Throughout this document, values are a machine-learned model's estimates of what the named functional would produce, not calculations or measurements. Some random noise has been added.

Result for Te on Si's site next to interstitial Zn in diamond cubic Si (Fd-3m), surrogate hybrid DFT (HSE06) level, binding energy (positive if they attract) (between neutral defects): 0.6 eV.
The binding energy (positive if they attract) (between neutral defects) for interstitial Cr next to interstitial Nb in diamond-cubic Ge (Fd-3m), according to surrogate hybrid DFT (HSE06), is about 2.15 eV.
For the solute segregation energy (energy with the dopant at its preferred interface site less that with it in the semiconductor) for the Se_Si substitutional defect at the boundary between silicon(110) and a film of ScGa₃ (remark: an idealized interface), the surrogate DFT (r2SCAN) value is about -3.6 eV.
For strontium(001) in contact with BaO-terminated barium zirconate (001) (cubic perovskite structure) across an interface containing 5.3 atoms of carbon per square nanometre (remark: not checked against measurements), the work of separation (relaxed separated slabs minus the joined interface, per unit area, with the impurity on its preferred side) expected from surrogate DFT (r2SCAN) is 0.1 J m-2.
Applied to the Co–Ag complex (Co<sub>Si</sub>–Ag<sub>i</sub>) in diamond cubic Si, surrogate hybrid DFT (HSE06) gives the binding energy of the complex for neutral defects (isolated defects minus complex) as 1.9 eV.
The pair binding energy (positive = bound) for neutral defects for Y on Zn's site next to interstitial W in zinc-blende ZnSe (F-43m), according to surrogate hybrid DFT (HSE06), is about 1.0 eV.
The interstitial detachment energy (cost of moving the added interstitial far from the cluster, all species neutral) that surrogate hybrid DFT (HSE06) assigns to a complex of one vacancy and four Sn on adjoining lattice sites in silicon-I after capturing a single vanadium interstitial is about 1.92 eV.
System: the S–Pt complex (S$_{\mathrm{C}}$–Pt$_{\mathrm{i}}$) in 4H-silicon carbide; functional: surrogate hybrid DFT (HSE06); E$_{b}$ (> 0 is attractive) for neutral defects: about 1.8 eV.
We consider interstitial zirconium at the interface of silicon(001) with an overlayer of Ta₂Ni (remark: an idealized interface), for which the surrogate DFT (r2SCAN) interface segregation energy (referenced to the dopant inside the semiconductor, negative if the best interface site attracts it) is about -2.5 eV.
Entry for a defect pair of an aluminum substitutional on zirconium and a palladium substitutional on zirconium in monoclinic ordered Hf0.5Zr0.5O2 (No. 7, atomically ordered alloy): surrogate hybrid DFT (HSE06) binding energy Eb for neutral pair from neutral constituents (positive = bound) = about 0.45 eV.
At the surrogate r²SCAN+rVV10 level, the work of adhesion (energy per area to part the interface into relaxed surfaces, leaving the impurity where the energy is lower) for an overlayer of bismuth(0001) on tungsten trioxide (001) (monoclinic tungsten trioxide structure) with 11.1 oxygen atoms per square nanometre at the buried interface (remark: this method failed a lab check: a work of adhesion's change between two substrates) is 0.2 J m-2.
The complex binding energy (neutral pair from neutral constituents, > 0 is attractive) for the Si_{Al}–Mo_{i} complex in alpha-Al2O3 (R-3c), according to surrogate hybrid DFT (HSE06), is 1.6 eV.
In surrogate DFT (r2SCAN), the segregation energy (negative when the best interface site is more stable than a site inside the semiconductor) associated with substitutional arsenic at the buried interface of Hf₀.₅Zr₀.₅O₁.₄₅N₀.₃₆-covered silicon(001) (remark: an idealized interface; a learned potential made the glass) is -0.5 eV.
What does surrogate hybrid DFT (HSE06) give for the complex binding energy (positive = bound) for neutral defects of an interstitial Ti atom neighboring an interstitial W atom (Ti(i)–W(i)) in C-type scandium sesquioxide? about 0.1 eV.
In this work, the overall cluster binding energy (all species neutral, positive when more stable than the fully separated parts) for the vacancy-dopant cluster Be3MgV in elemental silicon-I at the surrogate hybrid DFT (HSE06) level is about 6.00 eV.
Turning to the O_{N}-Mn_{B} complex in hexagonal boron nitride, the surrogate hybrid DFT (HSE06) binding energy (positive if they attract) (between neutral defects) amounts to 2.0 eV.
